ML-HSE06+SOC predicts that In0.0625Al0.9375P/GaP on GaAs(001) (remark: this method failed a lab check) has a barrier height for holes going from the first layer to the second layer of -0.58 eV.